Estimates, from a fitted model

# ML-estimated bulk modulus [GPa]; ML-estimated thermal conductivity k [W/m·K]; ML-estimated average volume per atom [Å³]; ML-estimated Debye characteristic temperature [kelvin]
boron monoxide (space group R3̄m) = 44, 71, 10.94, 642
Mn₂In₁.₉₄Rh₀.₀₆O₇ = 240, 4.30, 10.53, 529
Ta₇SbO₁₉ = 190, 2.39, 12.51, 328
FeEr₃S₆ = 76, 1.63, 21.7, 279
Ni₁.₆Ba₀.₄ScNbO₆ = 160, 2.70, 11.37, 532
Ta₂Co₄S₉ = 44, 3.09, 17.31, 290
Mn₂GeC (space group P6₃/mmc) = 150, 14.3, 11.31, 454
Mg₃Al₄P₄O₁₉ = 90, 3.92, 12.64, 599
Re2Se2O13 = 28, 3.52, 14.05, 257
Ta₃Si = 210, 12.5, 16.65, 283
Sr₂B = 22, 12.8, 35.6, 182
ReCuSe₄ = 55, 2.43, 20.4, 221
Ti₁.₀₄Zn₁.₈₀₄₈Cd₀.₁₁₅₂O₄ = 160, 2.14, 10.88, 493
Ca₀.₅₈Cd₀.₄₂CO₃ = 90, 3.22, 11.69, 445
BaPdO₃ = 90, 3.78, 14.45, 287
BaTiAsF = 63, 2.85, 21.1, 271